Machine-learning estimates, not calculations

Task: estimate the ML-estimated r2SCAN+rVV10 result for Pbam Ti9Se2(100) on Im-3m Nb(110).
Answer: work of separation 3.93 J m-2

Q: What does ML-estimated r2SCAN+rVV10 give for Pm-3m NbRh3(111) on P6/mmm ScB2(0001)?
A: The work of separation is 6 J m-2.

Q: What does ML-estimated r2SCAN+rVV10 give for rhombohedral CsICl2 (01-12) with a CuAu-I-type MnPt (110) overlayer (remark: this method failed a lab check: work of separation)?
A: The work of separation is 1.36 J m-2.

Q: What does ML-estimated r2SCAN+rVV10 give for β-BiF3 (100) with a hexagonal C (0001) overlayer (remark: this method failed a lab check: work of separation)?
A: The work of separation is 0.29 J m-2.

Task: estimate the ML-estimated r2SCAN+rVV10 result for P4/nmm NaMgAs(001) on R-3m NaLuS2(10-14).
Answer: work of separation 0.4 J m-2

Task: estimate the ML-estimated r2SCAN+rVV10 result for rhombohedral Ni3S2 (01-12) with an orthorhombic Ru5Si3 (110) overlayer.
Answer: work of separation 3.69 J m-2

Task: estimate the ML-estimated r2SCAN+rVV10 result for α-Ti3SiC2 (0001) with an orthorhombic ZrGe2 (010) overlayer.
Answer: work of separation 4.84 J m-2

Q: What does ML-estimated r2SCAN+rVV10 give for Pm-3m HfIr3(111) on P42/mnm SnO2(101) (remark: this method failed a lab check: work of separation)?
A: The work of separation is 3.01 J m-2.

Task: estimate the ML-estimated r2SCAN+rVV10 result for hexagonal Pt2B (0001) with a cubic NbO (100) overlayer.
Answer: work of separation 4.22 J m-2

Task: estimate the ML-estimated r2SCAN+rVV10 result for hexagonal PtSn (10-10) with a ζ-Fe2N-type W2C (010) overlayer.
Answer: work of separation 2.62 J m-2

Task: estimate the ML-estimated r2SCAN+rVV10 result for body-centered cubic K (110) with a trigonal NiTe2 (0001) overlayer.
Answer: work of separation 0.79 J m-2

Task: estimate the ML-estimated r2SCAN+rVV10 result for monoclinic Pt3Si (10-1) with a tetragonal Cr5B3 (101) overlayer.
Answer: work of separation 4.39 J m-2

Q: What does ML-estimated r2SCAN+rVV10 give for cubic VN (100) with a tetragonal Sn (100) overlayer?
A: The work of separation is 0.98 J m-2.

Task: estimate the ML-estimated r2SCAN+rVV10 result for orthorhombic Ag3Sn (100) with a tetragonal Sn (110) overlayer.
Answer: work of separation 1.32 J m-2

Q: What does ML-estimated r2SCAN+rVV10 give for B1 KF (100) with a hexagonal Hf (0001) overlayer (remark: this method failed a lab check: work of separation)?
A: The work of separation is 0.72 J m-2.

Q: What does ML-estimated r2SCAN+rVV10 give for cubic Ir (111) with a CuAu-type NbIr (110) overlayer?
A: The work of separation is 5.8 J m-2.